Predictions of a model fitted to DFT for real and hypothetical materials:

[ML-DFT-r2SCAN] tetragonal Ti4ZnAl11 intermetallic (P4mm), neutral Zn-site vacancy, zinc-rich environment: ΔEf = 1.45 eV
[ML-DFT-r2SCAN] hexagonal Zr2In intermetallic (P6_3/mmc), neutral In-site vacancy, indium-rich environment: ΔEf = 3.28 eV
[ML-DFT-r2SCAN] tetragonal samarium cobalt boride SmCo2B2 (I4/mmm), neutral Sm-site vacancy, samarium-rich environment: ΔEf = 4.57 eV
[ML-DFT-r2SCAN] rhombohedral LiAu3Ga3 intermetallic (R3m), neutral Ga-site vacancy, gallium-rich environment: ΔEf = 0.61 eV
[ML-DFT-r2SCAN] orthorhombic yttrium scandium indium telluride Y2ScIn3Te9 (Cmc2_1), neutral Y-site vacancy, yttrium-rich environment: ΔEf = 5.97 eV
[ML-DFT-r2SCAN] cubic ScZrZn4 intermetallic (F-43m), neutral Zn-site vacancy, zinc-rich environment: ΔEf = 1.69 eV
[ML-DFT-r2SCAN] orthorhombic lanthanum manganese carbide LaMnC4 (Pbam), neutral Mn-site vacancy, manganese-rich environment: ΔEf = 1.64 eV
[ML-r²SCAN+rVV10] cubic platinum tin sulfide PtSnS (P2_13), neutral S-site vacancy, sulfur-rich environment: ΔEf = 2.95 eV
[ML-r²SCAN+rVV10] hexagonal titanium tin molybdenum sulfide Ti2Sn3Mo3S16 (P-6m2), neutral Mo-site vacancy, molybdenum-rich environment: ΔEf = 6.35 eV
[ML-DFT-r2SCAN] triclinic C36H34N2 (P-1), neutral H-site vacancy, hydrogen-rich environment: ΔEf = 1.85 eV
[ML-DFT-r2SCAN] orthorhombic PoMg (Pna2_1), neutral Po-site vacancy, polonium-rich environment: ΔEf = 3.15 eV
[ML-DFT-r2SCAN] orthorhombic Rb6Ge10O23 (Amm2), neutral Rb-site vacancy, rubidium-rich environment: ΔEf = 5.19 eV
[ML-DFT-r2SCAN] trigonal La2AgAu6 intermetallic (P-3m1), neutral Ag-site vacancy, silver-rich environment: ΔEf = 0.43 eV
[ML-DFT-r2SCAN] tetragonal Ti5Au intermetallic (P4/mmm), neutral Au-site vacancy, gold-rich environment: ΔEf = 2.22 eV
[ML-DFT-r2SCAN] orthorhombic Zr33Ge2Sn13 (F222), neutral Zr-site vacancy, zirconium-rich environment: ΔEf = 0.33 eV
[ML-DFT-r2SCAN] cubic beryllium tantalum oxide BeTaO3 (Pm-3m), neutral O-site vacancy, oxygen-rich environment: ΔEf = 5.28 eV
[ML-DFT-r2SCAN] rhombohedral neodymium iron nitride Nd2Fe17N3 (R-3m), neutral N-site vacancy, nitrogen-rich environment: ΔEf = 1.97 eV
[ML-DFT-r2SCAN] orthorhombic lithium zirconium phosphide LiZr2P3 (Immm), neutral P-site vacancy, phosphorus-rich environment: ΔEf = 2.03 eV
[ML-DFT-r2SCAN] orthorhombic Mg2GeN4 (Pnma), neutral Mg-site vacancy, magnesium-rich environment: ΔEf = 5.71 eV
[ML-r²SCAN+U] tetragonal copper oxide Cu5O4 (P4/mbm), neutral Cu-site vacancy, copper-rich environment: ΔEf = 1.20 eV
[ML-DFT-r2SCAN] orthorhombic Ca2Mn9Sc3 intermetallic (C222), neutral Sc-site vacancy, scandium-rich environment: ΔEf = 2.53 eV
[ML-r²SCAN+D4] tetragonal AlGaFe16Ge2Pt4 (P4/n), neutral Fe-site vacancy, iron-rich environment: ΔEf = 0.97 eV
[ML-DFT-r2SCAN] orthorhombic barium zirconium oxide Ba2ZrO4 (Pbam), neutral O-site vacancy, oxygen-rich environment: ΔEf = 6.43 eV
[ML-DFT-r2SCAN] monoclinic Dy2Si5B9Rh6W9 (Cm), neutral W-site vacancy, tungsten-rich environment: ΔEf = 2.09 eV